# Learned estimates of DFT results

Compound; Symmetry; Theory; Transverse sound velocity [km s⁻¹]
Ga₃BeLiH₁₂; #14; ML-r²SCAN; 1.88